{"formula": "TmIn3(100) on a CaHBr(001) substrate", "xc": "ML-r2SCAN+rVV10", "remark": "this method failed a lab check", "work of separation [J/m²]": 0.33}
{"formula": "Nb2O5(111) on a BaTe(100) substrate", "xc": "ML-r2SCAN+rVV10", "remark": "this method failed a lab check", "work of separation [J/m²]": 0.67}
{"formula": "Ho(10-10) on a Cu2S(100) substrate", "xc": "ML-r2SCAN+rVV10", "remark": "this method failed a lab check", "work of separation [J/m²]": 3.12}
{"formula": "CaMgC2O6(10-14) on a hexagonal MoTe2(0001) substrate", "xc": "ML-r2SCAN+rVV10", "remark": "this method failed a lab check", "work of separation [J/m²]": 0.30}
{"formula": "P63/mmc Mg(10-10) on Pm-3m Fe4N(100)", "xc": "ML-r2SCAN+rVV10", "remark": "this method failed a lab check", "work of separation [J/m²]": 2.64}
{"formula": "Fm-3m LaP(100) on Fm-3m NaI(110)", "xc": "ML-r2SCAN+rVV10", "remark": "this method failed a lab check", "work of separation [J/m²]": 0.41}
{"formula": "P4/mmm FePd(100) on P42/nmc HfO2(100)", "xc": "ML-r2SCAN+rVV10", "remark": "this method failed a lab check", "work of separation [J/m²]": 1.86}
{"formula": "P63/mmc Pt2B(0001) on Cm InGa3N4(010) [wurtzite (11-20)]", "xc": "ML-r2SCAN+rVV10", "remark": "this method failed a lab check", "work of separation [J/m²]": 2.41}
{"formula": "Fm-3m TaC(100) on Pm-3m VRh3(110)", "xc": "ML-r2SCAN+rVV10", "remark": "this method failed a lab check", "work of separation [J/m²]": 3.59}
{"formula": "Ag2F(10-10) on a Rb2S(111) substrate", "xc": "ML-r2SCAN+rVV10", "remark": "this method failed a lab check", "work of separation [J/m²]": 0.86}
{"formula": "In4Sn3O12(001) on a ZnO(0001)B substrate, fit 3", "xc": "ML-r2SCAN+rVV10", "remark": "this method failed a lab check", "work of separation [J/m²]": 1.91}
{"formula": "WSi2(001) on a BaS(100) substrate", "xc": "ML-r2SCAN+rVV10", "remark": "this method failed a lab check", "work of separation [J/m²]": 0.84}
{"formula": "RbF(100) on a BaMg2Bi2(0001) substrate", "xc": "ML-r2SCAN+rVV10", "remark": "this method failed a lab check", "work of separation [J/m²]": 0.62}
{"formula": "YGa2(0001) on a CuAlS2(101) substrate", "xc": "ML-r2SCAN+rVV10", "remark": "this method failed a lab check", "work of separation [J/m²]": 1.97}
{"formula": "PtCoO2(0001) on a SrN2O6(111) substrate", "xc": "ML-r2SCAN+rVV10", "remark": "this method failed a lab check", "work of separation [J/m²]": 2.09}
{"formula": "MgPdF6(01-12) on a BiGaO3(010) substrate", "xc": "ML-r2SCAN+rVV10", "remark": "this method failed a lab check", "work of separation [J/m²]": 0.35}
{"formula": "WSi2(110) on a Ti2O(0001) substrate", "xc": "ML-r2SCAN+rVV10", "remark": "this method failed a lab check", "work of separation [J/m²]": 4.98}
{"formula": "Cu(111) on a Si2N2O(010) substrate", "xc": "ML-r2SCAN+rVV10", "remark": "this method failed a lab check", "work of separation [J/m²]": 1.83}
{"formula": "Sr2NBr(10-14) on a Ga4GeO8(20-1) substrate", "xc": "ML-r2SCAN+rVV10", "remark": "this method failed a lab check", "work of separation [J/m²]": 0.65}
{"formula": "Mo3Ge(100) on a Cu3Sn(001) substrate, fit 3", "xc": "ML-r2SCAN+rVV10", "remark": "this method failed a lab check", "work of separation [J/m²]": 3.04}
{"formula": "Cmcm ZrSi2(021) on P4/nmm LaOF(101)", "xc": "ML-r2SCAN+rVV10", "remark": "this method failed a lab check", "work of separation [J/m²]": 0.91}
{"formula": "Ti2AlN(0001) on a Ca2TiO4(001) [I4/mmm] substrate", "xc": "ML-r2SCAN+rVV10", "remark": "this method failed a lab check", "work of separation [J/m²]": 2.06}
{"formula": "GdVO4(100) on a LiRhO2(10-14) substrate, fit 2", "xc": "ML-r2SCAN+rVV10", "remark": "this method failed a lab check", "work of separation [J/m²]": 1.19}
{"formula": "Pbam PbZrO3(001) on I41/a SrMoO4(001)", "xc": "ML-r2SCAN+rVV10", "remark": "this method failed a lab check", "work of separation [J/m²]": 1.16}